# Properties predicted by machine learning (not simulated directly)

CaGa2O4 [Cmcm], (111) surface by ML-r2SCAN => surface formation energy 1.11 J m⁻²
Cu2GaTlSe2S2 [C2], (110) surface by ML-r2SCAN => surface formation energy 0.35 J m⁻²
ZrOsB4 [Pbam], (010) surface by ML-r2SCAN => surface formation energy 2.90 J m⁻²
Ni4Sc(010) surface [C2/m, No. 12] by ML-PBEsol => surface formation energy 2.32 J m⁻²
BeCu2SiS4(010) surface [Pmn2_1, No. 31] by ML-r²SCAN+rVV10 => surface formation energy 0.47 J m⁻²
AlPt2O6(210) surface [P4_2/mnm, No. 136] by ML-r2SCAN => surface formation energy 1.79 J m⁻²
AlZn2LiS4(101) surface [I-42m, No. 121] by ML-r2SCAN => surface formation energy 0.67 J m⁻²
Hf14SnTeO32 [P1], (01-2) surface by ML-r2SCAN => surface formation energy 1.21 J m⁻²
In3CuSb2Se2(20-1) surface [Cm, No. 8] by ML-r²SCAN+rVV10 => surface formation energy 0.52 J m⁻²
Sc2MgSrH10(10-10) surface [P6_3, No. 173] by ML-r2SCAN => surface formation energy 0.66 J m⁻²
P3H14C6N3O10(110) surface [C2/c, No. 15] by ML-r2SCAN => surface formation energy 0.19 J m⁻²
Ni7La3B2(10-10) surface [P6_3/mmc, No. 194] by ML-r2SCAN => surface formation energy 1.36 J m⁻²